Estimates from a network trained on simulations for possibly hypothetical materials (not calculations):

crystal	space group	case	functional	remark	result
Os2Si3(001) surface	No. 139	-	ML-r2SCAN	-	surface energy σ 1.9 J m-2
Sr2InSn5	Cmcm	(001) surface	ML-r2SCAN	-	surface energy σ 0.4 J m-2
MgTa3N4	No. 194	-	ML-r²SCAN, quasi-harmonic to first order	-	average linear CTE at 300 K (r2SCAN) 6 ×10⁻⁶ K⁻¹
a-Al-Ni (33 at.% Ni, balance Al)	-	-	ML-r2SCAN	a learned potential made the glass	formation energy per atom -0.3 eV/atom